Machine-learning estimates, not calculations

Fm-3m LaSe(100) on R3c Ag3AsS3(11-20); ML-r2SCAN+rVV10 (remark: this method failed a lab check: work of separation); work of separation: 1.3 J/m²
I4/mcm TiSb2(112) on Pbam Ca2SnO4(010); ML-r2SCAN+rVV10 (remark: this method failed a lab check: work of separation); work of separation: 2.07 J/m²
Gd$_2$Ti$_2$O$_7$(100) covered by Th(100); ML-r2SCAN+rVV10 (remark: this method failed a lab check: work of separation); work of separation: 2.09 J/m²
Ir(001) on Sr2TiO4(001) (K2NiF4 structure); ML-r2SCAN+rVV10 (remark: this method failed a lab check: a work of adhesion's change between two substrates); work of separation: 1.34 J/m²
Ta$_3$B$_2$(100) covered by Co$_2$MnGa(100); ML-r2SCAN+rVV10; work of separation: 5.39 J/m²
SrIn$_2$O$_4$(001) covered by WS$_2$(0001); ML-r2SCAN+rVV10; work of separation: 0.47 J/m²
NiFe$_2$O$_4$(100) [spinel (110)] covered by cubic SrZrO$_3$(110); ML-r2SCAN+rVV10; work of separation: 3.18 J/m²
MgGeN$_2$(100) covered by MoP(10$\bar{1}$1); ML-r2SCAN+rVV10 (remark: this method failed a lab check: work of separation); work of separation: 2.46 J/m²
IrGe(011) covered by Pd$_7$Se$_4$(010); ML-r2SCAN+rVV10; work of separation: 2.29 J/m²
AgMg(110) on MoSi2(101) (molybdenum disilicide structure); ML-r2SCAN+rVV10 (remark: this method has passed no lab check, and failed one on pairs that react); work of separation: 2.24 J/m²
Pd$_2$Si(10$\bar{1}$0) covered by Pb(111); ML-r2SCAN+rVV10; work of separation: 1.99 J/m²
TaRu(110) covered by Na(100); ML-r2SCAN+rVV10; work of separation: 1.45 J/m²
P63/mcm Zr5Al3C(10-10) on I4/mmm NbPd3(001); ML-r2SCAN+rVV10; work of separation: 4.44 J/m²
CuAu(101) on a VSi-terminated V$_3$Si(001) (A15 type) substrate; ML-r2SCAN+rVV10 (remark: this method has passed no lab check, and failed one on pairs that react); work of separation: 3.37 J/m²
Fm-3m PtIn2(111) on I4/mmm Gd2BiO2(101); ML-r2SCAN+rVV10; work of separation: 1.02 J/m²
fcc Co(100) covered by Pd(111); ML-r2SCAN+rVV10; work of separation: 4.14 J/m²